# Predictions of a model fitted to DFT (not simulated directly)

When ZnIn$_{2}$SiP$_{4}$ (I-42m) is calculated with ML-r2SCAN+rVV10, the G is 43.2 GPa.
When MgReN$_{3}$ (Cmme) is calculated with ML-DFT (r2SCAN), the G is 25.1 GPa.
When Ba$_{7}$Cu$_{3}$H$_{17}$ (P31c) is calculated with ML-DFT (r2SCAN), the G is 18.4 GPa.
When Ba$_{4}$Cd$_{4}$Ca$_{19}$ (I-43m) is calculated with ML-DFT (r2SCAN), the G is 8.8 GPa.
We ran ML-DFT (r2SCAN) on TiV$_{3}$Ga$_{2}$ (C2/m) and found that its G is 66 GPa.
When U3PdW2O14 (Amm2) is calculated with ML-r2SCAN+rVV10, the G is 56 GPa.
We ran ML-DFT (r2SCAN) on Sc16IrPd8Rh3 (Pmna) and found that its G is 40.4 GPa.
When ScZr$_{2}$N$_{4}$ (I-42d) is calculated with ML-DFT (r2SCAN), the G is 84 GPa.